Mg2O displays an ML-estimated rigidity modulus of 45.2 GPa. B4Ru displays an ML-estimated rigidity modulus of 145 GPa. Co2MnP2 displays an ML-estimated rigidity modulus of 99 GPa. BaSrCrTaO6 displays an ML-estimated rigidity modulus of 105 GPa. AlBi25O39 displays an ML-estimated rigidity modulus of 28.4 GPa.